Estimates, from a fitted model

For each compound: ML-estimated bandgap [electron volts]; ML-estimated melting point [K]; ML-estimated enthalpy of formation [eV per atom]
BaZnGeS4 (Ama2) | 3.53 1366 -1.3
GdSeO | 1.66 1775 -2.7
SrV2O5.8S0.2 | 1.85 1558 -2.7
Al2As3H12N3O12 | 5.18 671 -1.2
Hg3Te2H2 | 1.23 506 0.02
Li2CoSn3Te8 | 0.38 792 -0.42
aluminum cadmium silver selenide (Al3Cd2AgSe7) | 2.49 1327 -0.8
GaAs0.49P0.51 | 2.00 1473 -0.46
CsSnBr2.91Cl0.09 (Pnma) | 1.89 673 -1.4
KMn4Al5Te12 | 2.00 1152 -0.64
BiPbSe3Br5 | 1.84 574 -0.53
Cs2Eu6Ge4S15 | 2.05 1394 -1.6
K2CuO3 (C2/c) | 1.46 944 -1.2
TiO0.12Se1.88 | 0.04 1379 -1.3
Al0.9AsGa0.1 | 2.25 1722 -0.57
Sr2.9Ba0.1Bi2Te2S4 | 0.90 1355 -1.4